Estimates, from a fitted model

Columns: ML-estimated formation enthalpy [eV/at.]; ML-estimated melting point [K]; ML-estimated volume per atom [Å³ per atom]; ML-estimated room-temperature thermal conductivity [W/(m K)]; ML-estimated Debye temperature θ_D [K]
CN₂, 0.44, 610, 8.61, 76, 751
ZnNaS₃F₂₁, -2.1, 269, 13.45, 1.06, 211
rubidium chloride (RbCl₃), -1.2, 421, 29.8, 0.69, 149
tantalum zirconium nitride (Ta₀.₀₂Zr₀.₉₈N₀.₅₆), -1.5, 2555, 15.29, 16.4, 419
FeSrSiO₄F, -2.9, 1520, 12.12, 3.62, 497
Au0.2Pd0.8, -0.04, 1618, 15.19, 67, 249
yttrium cobalt iodide (YCoI₃), -1.1, 1001, 33.2, 0.80, 132
sodium palladium fluoride (Na₂PdF₆), -2.2, 786, 12.99, 2.05, 304
intermetallic Pr₂Cr₃, 0.07, 1192, 20.4, 3.32, 221
cesium lanthanum niobium bromide (Cs₆La₂NbBr₁₇), -2.0, 941, 37.9, 0.375, 121
SrPr₂As₂O₇, -2.8, 1464, 15.06, 1.35, 345
TlSbO₄, -1.3, 1405, 12.66, 11.6, 363
ordered Mg₀.₇₅Hg₀.₂₅Te, -0.8, 1238, 32.8, 1.52, 171
H4Si, 0.03, 104, 13.79, 6.9, 221
H₃GaN₂, -0.36, 766, 9.88, 10.0, 448
Ru₂Ba₆N₆O (No. 148), -1.0, 1369, 21.3, 1.41, 225
Fe0.5Ni1.5P2S6, -0.46, 1036, 19.18, 3.98, 249
intermetallic Mn₂Rh₅, -0.21, 1880, 13.81, 40.2, 418
intermetallic Sc₅Rh₃, -0.8, 1541, 18.96, 10.7, 261
TiAg3AsS5, -0.52, 914, 20.8, 0.330, 206
Cd₂Ba₂P₂O, -1.3, 1425, 24.0, 1.32, 245
ErLiSeO₃, -2.4, 1330, 13.96, 2.13, 326
HfCu2, -0.18, 1439, 14.97, 23.7, 283
LiBrO₄ (No. 62), -0.42, 462, 12.80, 2.39, 305